Predictions of a model fitted to DFT for known or invented materials (not calculations)

## Pd₄Cu₃Mg₁₂Se₂(001) surface (space group P4/mmm)
ML-r2SCAN results
γ_surf: 0.27 J/m^2

## Cs5Au(CN)4 (space group R3m)
ML-HSE06 results
estimated bandgap: 3.66 eV

## ordered Ba₀.₅Sr₀.₅Y (space group P6₃mc)
ML-r2SCAN+rVV10 results
ΔE_f: 0.12 eV per atom

## InYSe₃ (space group R3m)
ML-r2SCAN+rVV10 results
CBM effective mass: 0.183 m_0

## CuTlSe₄ (space group P2₁2₁2₁)
ML-r2SCAN results
electronic contribution to the dielectric constant from r2SCAN: 12.0

## Ga₃LaSrO₇(010) surface (space group Cmm2)
ML-r2SCAN results
γ_surf: 1.28 J/m^2

## Ti₂HfN₂ (space group P4₂mc)
ML-HSE06 results
estimated bandgap: 0.00 eV

## C15H20O2 (space group Cc), at 300 K
ML-r2SCAN results
lattice thermal conductivity κ_pure of isotopically pure material: 1.30 W m-1 K-1

## Li2SnSe2S (space group Cmc21), Li vacancy, in the growth that favours it most
ML-r2SCAN+rVV10 with HSE06 band edges results
remark: further charges may be stable
defect formation enthalpy with the Fermi energy at midgap: 0.86 eV

## VPtS (space group Pca2₁)
ML-r2SCAN results
bulk modulus B: 155 GPa

## SnCaRb₂O₄ (space group I4̄)
ML-r2SCAN results
modulus of rigidity (G): 14.3 GPa

## TiSe₂/1L-SnSe junction
ML-r2SCAN+rVV10 with HSE06 band edges results
remark: this method failed a lab check
Φ_Bn: 1.54 eV

## Co₁₇Y₂Sr₅ (space group Cmm2), neutral vacancy on the Co sublattice, in the cobalt-rich limit
ML-r2SCAN results
formation energy E_f: 0.54 eV

## VAg₂LiO₄ (space group P1̄)
ML-r2SCAN results
electronic contribution to the dielectric constant from r2SCAN: 4.86

## W₃Ti₄Sc₃IO₁₉ (space group C2)
ML-r2SCAN+U results
bulk modulus B: 149 GPa

## ZrCs₂As₂ (space group Ibam), Mo replacing Zr, growth conditions most conducive to defect formation
ML-r2SCAN with HSE06 band edges results
remark: further charges may be stable
defect formation enthalpy with the Fermi energy at midgap: 0.95 eV

## Ga₃SbTe₂(010) surface (space group Immm)
ML-r2SCAN+rVV10 results
electron work function: 4.53 eV

## BaSrMgS3 (space group Pnma), at 300 K
ML-r2SCAN+rVV10 results
lattice thermal conductivity κ_pure of isotopically pure material: 2.38 W m-1 K-1

## Zr₃Si (space group Pnma)
ML-r2SCAN results
estimated bandgap: 0.00 eV

## Ag (111) on top of M′-fergusonite-structured YTaO₄ (1̄11)
ML-r2SCAN+rVV10 with HSE06 band edges results
Φ_Bn: 1.72 eV

## orthorhombic Ta₃N₅ (110)/ZnMnO₃ (010) (Pnma)
ML-r2SCAN+rVV10 with HSE06 band edges results
valence-band offset (Ta₃N₅ minus ZnMnO₃): 1.12 eV

## PtCa₂Ba (space group Cmcm)
ML-r2SCAN results
estimated bandgap: 0.00 eV

## AgSi₆F₅ (space group Cmcm)
ML-DD-r2SCANH with spin-orbit coupling results
estimated bandgap: 2.29 eV

## amorphous strontium boron oxide (Sr₀.₆₅B₀.₃₅O₁.₁₇₅)
ML-r2SCAN+rVV10 results
remark: a learned potential made the glass
formation energy E_f: -3.03 eV per atom

## GeSb4S7 (space group P-3m1), (10-12) surface
ML-r2SCAN+rVV10 results
γ_surf: 0.32 J/m^2

## NiSm₃O₇ (space group Pm)
ML-HSE06 results
electronic dielectric constant: 5.74

## interface between ZrCr₂ and InGaP₂ (110)
ML-r2SCAN with HSE06 band edges results
remark: this method failed a lab check
Φ_Bn: 0.73 eV

## NbV/a-HfO₂ interface
ML-r2SCAN results
remark: a learned potential made the glass; this method failed a lab check
effective work function: 3.72 eV

## Zr₂Hf₄O₉ (space group P3̄)
ML-DD-r2SCANH with spin-orbit coupling results
estimated bandgap: 0.96 eV

## Sn₂O₃ (space group Iba2)
ML-r2SCAN+rVV10 results
bulk modulus B: 52 GPa

## amorphous Si84Al16 oxide
an ML model of a learned potential results
specific mass: 2.24 g/cm³

## rhombohedral Bi₂Se₃ (0001)/tetragonal CuGaS₂ (101)
ML-r2SCAN+rVV10 with HSE06 band edges results
valence-band offset (Bi₂Se₃ minus CuGaS₂): -0.28 eV